Calculated results with some random noise added

SnO2 (P42/mnm), interstitial Fe atom in the +3 charge state, rutile, unpaired electrons: 5 by approximate r2SCAN → diffusion barrier (along [0 0 1]) 0.76 eV
4H-SiC (P63mc), Ge on the Si site paired with S on the C site by approximate HSE06 → binding energy with pair and constituents neutral -0.18 eV
m-ZrO2, Ti replacing a Zr atom paired with an extra, interstitial O atom by approximate HSE06 → fixed-charge binding energy for Ti_Zr(0) + O_i(+2) → Ti_Zr–O_i(+2) 0.23 eV
tetragonal SrTiO3 (I4/mcm), complex of one Al atom in place of a host Ti atom and a vacancy on the O sublattice at nearest-neighbour separation by approximate HSE06 (remark: sensitive to the host's soft mode; the perfect host can distort, which the reference lacks) → ε(+2/+1) referenced to the valence band edge 0.47 eV